# A fitted model's guesses for materials that may not exist

Os(0001) on Sr-ended SrSnO3(010) (orthorhombic perovskite structure); ML-r2SCAN+rVV10 with HSE06 band edges; electron barrier height 0.52 eV